Surrogate-model predictions

I4_1/amd LuVO4(100) grown on P3_121 BiPO4(10-10); estimated r2SCAN+rVV10; work of interfacial separation: 1.4 J m⁻²
Fd-3m Si(111) grown on R-3c AlF3(10-14); estimated r2SCAN+rVV10; work of interfacial separation: 1 J m⁻²
Pm-3m LaMg(110) grown on Pm-3m SrTiO3(110); estimated r2SCAN+rVV10 (remark: this method failed a lab check: work of separation); work of interfacial separation: 2.5 J m⁻²
P6_3/mmc Tl(10-10) grown on P4_12_12 SiO2(100); estimated r2SCAN+rVV10 (remark: this method failed a lab check: work of separation); work of interfacial separation: 1.4 J m⁻²
Pnma TlAgTe(100) grown on P6_3/mmc MoTe2(0001); estimated r2SCAN+rVV10; work of interfacial separation: 0.3 J m⁻²
Fm-3m Ag(110) grown on Pm-3m TmIn3(100); estimated r2SCAN+rVV10; work of interfacial separation: 1.9 J m⁻²
Fd-3m HfMo2(110) on P-43m Cu3NbS4(100); estimated r2SCAN+rVV10 (remark: this method failed a lab check: work of separation); work of interfacial separation: 2.8 J m⁻²
Cmcm ZrSi2(001) grown on Im-3m Na(110); estimated r2SCAN+rVV10; work of interfacial separation: 1 J m⁻²
Cmcm ZrSi(001) grown on R-3m KSmS2(0001); estimated r2SCAN+rVV10 (remark: this method failed a lab check: work of separation); work of interfacial separation: 0.2 J m⁻²
Im-3m Cr(100) on Im-3m Cs(111); estimated r2SCAN+rVV10; work of interfacial separation: 0.5 J m⁻²
F-43m ZnSe(110) grown on F-43m BN(110); estimated r2SCAN+rVV10; work of interfacial separation: 0.3 J m⁻²
Fm-3m Co2FeSi(100) grown on Fdd2 PdF4(100); estimated r2SCAN+rVV10 (remark: this method failed a lab check: work of separation); work of interfacial separation: 4.6 J m⁻²
P6_3/mmc Ti2InN(0001) grown on Fd-3m ZnRh2O4(111); estimated r2SCAN+rVV10 (remark: this method failed a lab check: work of separation); work of interfacial separation: 4 J m⁻²
Pb(001) on Al2O3(11−20) (corundum structure); estimated r2SCAN+rVV10 (remark: this method failed a lab check: a work of adhesion's change between two substrates); work of separation (WoS): 0.5 J m⁻²
Fm-3m Rb2PtCl6(110) grown on Pm-3m Ca3PN(110); estimated r2SCAN+rVV10; work of interfacial separation: 1.4 J m⁻²
Pm-3m VIr3(100) grown on Immm RbO(011); estimated r2SCAN+rVV10 (remark: this method failed a lab check: work of separation); work of interfacial separation: 0.6 J m⁻²
Fm-3m Cs2TeCl6(100) on Pna21 CdP2(100); estimated r2SCAN+rVV10; work of interfacial separation: 0.3 J m⁻²
I4_1md TaAs(101) grown on P-3m1 Zr5Te6(10-11); estimated r2SCAN+rVV10; work of interfacial separation: 1.5 J m⁻²
Pm-3m NiAl(110) grown on I23 Bi12GeO20(110); estimated r2SCAN+rVV10 (remark: this method failed a lab check: work of separation); work of interfacial separation: 1.4 J m⁻²
R-3m RbTbSe2(11-20) grown on P-3m1 Li2CeN2(0001); estimated r2SCAN+rVV10; work of interfacial separation: 0.7 J m⁻²
Al3Sc(111)/HfN(110) (rock salt structure) interface; estimated r2SCAN+rVV10 (remark: this method has passed no lab check, and failed one on pairs that react); work of separation (WoS): 3.1 J m⁻²
Pmmn CuTe(001) grown on Cmcm TaB(010); estimated r2SCAN+rVV10; work of interfacial separation: 2.4 J m⁻²
R3m KNO3(11-20) on P-1 In4Sn3O12(001); estimated r2SCAN+rVV10; work of interfacial separation: 0.8 J m⁻²
R-3m Bi(01-15) grown on I4/mmm Y2BiO2(103); estimated r2SCAN+rVV10; work of interfacial separation: 0.7 J m⁻²
P6_3/mmc Sr(10-11) grown on P-6m2 NbN(10-10); estimated r2SCAN+rVV10; work of interfacial separation: 2.1 J m⁻²
Fm-3m ZrB12(100) grown on Fm-3m Cs2PbCl6(100); estimated r2SCAN+rVV10 (remark: this method failed a lab check: work of separation); work of interfacial separation: 0.5 J m⁻²
Im-3m Na(110) on P-31m CaSb2O6(11-20); estimated r2SCAN+rVV10 (remark: this method failed a lab check: work of separation); work of interfacial separation: 2.1 J m⁻²
Pn-3m Cu2O(111) grown on P4/nmm Ba2OTe(001); estimated r2SCAN+rVV10; work of interfacial separation: 1 J m⁻²
Fm-3m NbN(100) on P63/mmc Ta4AlC3(0001); estimated r2SCAN+rVV10; work of interfacial separation: 3.1 J m⁻²
Os(0001)/TiO2-terminated SrTiO3(001) (cubic perovskite structure) interface; estimated r2SCAN+rVV10 (remark: this method failed a lab check: a work of adhesion's change between two substrates); work of separation (WoS): 1.7 J m⁻²
P6_3/mmc Ti2InN(10-10) grown on Cmcm YGe(111); estimated r2SCAN+rVV10; work of interfacial separation: 1.3 J m⁻²
TiAl(101)/ZrSi(111) (FeB structure) interface; estimated r2SCAN+rVV10 (remark: this method has passed no lab check, and failed one on pairs that react); work of separation (WoS): 2.8 J m⁻²